Properties predicted by machine learning for known or invented materials (not simulated directly)

ML-r2SCAN predicts that Al and Rh on each other's sites in Rh2Al3 (I4/mmm) (charge: 0) has a total energy change on exchanging the positions of two nearby atoms of 2.29 eV.